Machine-learning estimates for known or invented materials.

At the ML-GW (G₀W₀@r²SCAN) level, triclinic RaScTiGaN4 (space group P-1) shows a predicted electronic band gap of 3.38 eV. At the ML-r²SCAN+rVV10 with HSE06 band edges level, rhombohedral TlSbTe2 (0001)/rhombohedral RbLuS2 (10-14) shows a valence band discontinuity ΔE_v (positive if higher in TlSbTe2) of 1.59 eV. At the ML-DFT-r2SCAN level, WSi2 deposited on CdTe (110) shows an interfacial energy of 2.02 J/m². At the ML-DD-RSH-CAM level, nitrogen incorporated on the oxygen sublattice in triclinic Ba8Al10O5(BO3)12 (space group P-1) (remark: further charges may be stable) shows a (0/1-) defect level above the top of the valence band of 4.62 eV. At the ML-DFT-r2SCAN level, triclinic H6C7Br2N2Cl2O2 (space group P1) (remark: without LO-TO splitting) shows a maximum zone-center phonon frequency (no LO-TO splitting) of 3235 cm^-1. At the ML-DFT-r2SCAN level, orthorhombic ordered Na2.75Li0.25AlBr6 (space group Cmce) (remark: without LO-TO splitting) shows a maximum zone-center phonon frequency (no LO-TO splitting) of 390 cm^-1. According to ML-r²SCAN with HSE06 band edges, sodium incorporated on the rhodium sublattice in rhombohedral rhodium trifluoride (RhF3) (space group R-3c) (in the growth that favours it most) (remark: further charges may be stable) has an E_form (E_F at midgap) of 1.59 eV. According to ML-r²SCAN+rVV10, 2L-Bi4Te3S3 (remark: this method failed a lab check) has an ideal work of separation of 0.283 J/m². According to ML-r²SCAN+rVV10, the (010) facet of orthorhombic barium zinc phosphide (Ba2ZnP2) (space group Ibam) has a γ_surf of 0.52 J/m². According to ML-r²SCAN+rVV10, Pnma SrRuO3(010) on P-4m2 InGaP2(001) [zincblende (100)] (remark: this method failed a lab check) has a work of separation W_sep of 2.15 J/m². At the ML-DFT-r2SCAN level, Na3Sr4Li3Nb2N8 (space group Pmc21) shows an ε(0) of 13.7. At the ML-r²SCAN+U level, trigonal LaCoTeO6 (space group P-31c) (remark: without LO-TO splitting) shows a maximum zone-center phonon frequency (no LO-TO splitting) of 735 cm^-1. According to ML-DFT-r2SCAN, amorphous Ti69Al25Be6 oxynitride with 15% N (remark: a learned potential made the glass) has a formation energy E_f of -2.57 eV/atom. At the ML-DFT-r2SCAN level, a neutral copper vacancy in rhombohedral copper metasilicate (CuSiO3) (space group R-3) (Cu-rich) shows an energy of formation of 3.78 eV. At the ML-DFT-r2SCAN level, Pt3Tl on amorphous HfO2 with 7 O/nm² between them (remark: a learned potential made the glass) shows an unrelaxed W_sep of 2.31 J/m². According to ML-DFT-r2SCAN, monoclinic vanadium dioxyfluoride (VO2F) (space group P2_1/c) has a formation energy from the elements of -2.64 eV/atom. According to ML-DFT-r2SCAN, ScIn7N8 (space group Cm) (remark: without LO-TO splitting) has a maximum zone-center phonon frequency (no LO-TO splitting) of 627 cm^-1. According to ML-r²SCAN+rVV10, trigonal ordered Cs1.5Li0.5MoO4 (space group P-3m1) has a predicted electronic band gap of 4.94 eV. According to ML-DFT-r2SCAN, barium in tungsten at 900 K has a Gibbs free energy of grain boundary segregation of -3.05 eV. According to ML-DFT-r2SCAN, the orthorhombic intermetallic Nb3V7Au6(001) surface (space group Cmm2) has a γ_surf of 1.18 J/m². According to ML-DFT-r2SCAN, glassy Sn0.58Ga0.32Zn0.1Ox (remark: a learned potential made the glass) has a zero-frequency dielectric constant of 13.8. According to ML-r²SCAN+U, rhombohedral NiGeF6 (space group R-3) has a direction-averaged coefficient of linear thermal expansion (CLTE) at 300 K of 20.6 ×10⁻⁶ K⁻¹. According to ML-HSE06 + SOC, InGaAs (In fraction 0.6875)/In0.5Ga0.5As0.9375P0.0625, pseudomorphic on InP(001) (remark: this method failed a lab check) has a valence band discontinuity ΔE_v (positive if higher in In0.6875Ga0.3125As) of 0.06 eV. At the ML-HSE06 + SOC level, In0.375Al0.1875Ga0.4375As/Hg0.5625Cd0.4375S0.4375Se0.5625, pseudomorphic on GaAs(001) (remark: this method failed a lab check) shows a valence band discontinuity ΔE_v (positive if higher in In0.375Al0.1875Ga0.4375As) of 0.40 eV.